A fitted model's guesses for known or invented materials (not calculations)

[ML-r2SCAN+rVV10] GeOTe (P2_1/c, monoclinic), at 300 K: median mean free path of heat carriers = 9.5 nm
[ML-r2SCAN] Rb8CaV8Cd7O32 (C2/m, monoclinic), at 300 K: median mean free path of heat carriers = 10.0 nm
[ML-r2SCAN+rVV10] Y2RuO7 (Imm2, orthorhombic), at 300 K: median mean free path of heat carriers = 11.2 nm
[ML-r2SCAN] La3Co3Ge9BiS16 (Cmcm, orthorhombic), at 300 K: median mean free path of heat carriers = 10.9 nm